Crystal  Symmetry  Case  Theory  Remark  Result
Ga (010) in contact with MgWO<sub>4</sub> (010)  -  -  ML-r2SCAN+rVV10  this method failed a lab check  reversible work per unit area to separate the interface into two free surfaces 0.5 J/m^2
BaY7Ag2Si6As4  R3m  neutral Y vacancy, Y-rich  ML-r2SCAN  -  energy of formation 4.4 eV
Ga (010) in contact with Pb-ended PbTiO<sub>3</sub> (100)  -  -  ML-r2SCAN+rVV10  this method failed a lab check  reversible work per unit area to separate the interface into two free surfaces 0.6 J/m^2
amorphous S75La22Al3 oxide  -  -  ML-r2SCAN  a learned potential made the glass  energy of formation (E<sub>form</sub>) -2.5 eV per atom
calcium gallium tin germanide (Ca<sub>21</sub>Ga<sub>21</sub>Sn<sub>7</sub>Ge<sub>17</sub>)  R3m, no. 160  (11-23) facet  ML-r2SCAN  -  surface formation energy 0.8 J/m^2
zirconium gallium boride (Zr<sub>5</sub>Ga<sub>2</sub>B<sub>8</sub>)  P-6m2, no. 187  (0001) facet  ML-r2SCAN  -  electron work function 4.5 eV
HfPt4Al  P4/mmm  -  ML-r2SCAN  -  room-temperature resistivity 7 μΩ cm
nickel diarsenide  Pnnm, no. 58  -  ML-r2SCAN  -  G 69 GPa
Zr<sub>5</sub>MnMo<sub>11</sub>Ir<sub>6</sub>W  Pm-3m, no. 221  -  ML-r2SCAN  -  estimated band gap 0.0 eV
(001) Hg<sub>2</sub>SiS<sub>4</sub> surface  I-42m, no. 121  -  ML-RPBE  -  RPBE adsorption energy of N 2.3 eV
BrH4Nd(C2O4)(SO4)·H2O  P21/c  -  ML-r2SCAN+rVV10  -  m<sub>h</sub>* 11 m₀
ErSb (100)/Bi<sub>2</sub>Te<sub>3</sub> (0001) contact  -  -  ML-r2SCAN+rVV10 with HSE06 band edges  this method failed a lab check; 4f levels left out  n-type Schottky barrier height -0.8 eV
Nb<sub>3</sub>Sb/BP (110) stack  -  -  ML-r2SCAN with HSE06 band edges  this method failed a lab check  n-type Schottky barrier height 1.2 eV
indium palladium sulfide (In<sub>4</sub>PdS<sub>7</sub>)  Pmn2<sub>1</sub>, no. 31  -  ML-r2SCAN  without LO-TO splitting  maximum zone-center phonon frequency (no LO-TO splitting) 366 cm⁻¹
Ba<sub>2</sub>Hf<sub>4</sub>O<sub>9</sub>F<sub>2</sub>  C2/m, no. 12  V<sub>Hf</sub> center  ML-r2SCAN with HSE06 band edges  further charges may be stable  (+/0) CTL above the VBM 1.0 eV
monolayer PbI2 on RuO2(110)  -  -  ML-r2SCAN+rVV10 with HSE06 band edges  this method failed a lab check  n-type Schottky barrier height 1.2 eV
ErBi/BP (110) stack  -  -  ML-r2SCAN  -  interface energy E<sub>int</sub> 1.3 J/m^2
Hf<sub>2</sub>Cu<sub>2</sub>TeSe<sub>5</sub>  P6<sub>3</sub>/mmc, no. 194  -  ML-r2SCAN+rVV10  -  G 16 GPa
ZrVSi/3C-SiC (001) stack  -  -  ML-r2SCAN with HSE06 band edges  this method failed a lab check  n-type Schottky barrier height 0.4 eV
Ca<sub>2</sub>Mg<sub>2</sub>Zn<sub>2</sub>B<sub>3</sub>As<sub>4</sub>N<sub>3</sub>  P321, no. 150  V<sub>As</sub><sup>0</sup> center, As-rich growth conditions  ML-r2SCAN  -  energy of formation 3.7 eV
Si<sub>0.48</sub>Al<sub>0.39</sub>La<sub>0.13</sub>O<sub>1.74</sub> glass  -  -  ML-r2SCAN  a learned potential made the glass  energy of formation (E<sub>form</sub>) -3.1 eV per atom
In<sub>0.47</sub>Ga<sub>0.22</sub>Sn<sub>0.22</sub>Zn<sub>0.09</sub>O<sub>1.565</sub> glass  -  -  ML-r2SCAN  a learned potential made the glass  static dielectric constant ε<sub>0</sub> 15
In<sub>0.125</sub>Al<sub>0.8125</sub>Ga<sub>0.0625</sub>N/MgZnO (Mg fraction 0.125) interface grown on AlN(0001)  -  -  ML-HSE06 + SOC  this method failed a lab check  E<sub>v</sub>(In<sub>0.125</sub>Al<sub>0.8125</sub>Ga<sub>0.0625</sub>N) - E<sub>v</sub>(Mg<sub>0.125</sub>Zn<sub>0.875</sub>O) -0.5 eV
Cs4CoNiTe4S2  P21  -  ML-r2SCAN+rVV10  -  electron band mass 4 m₀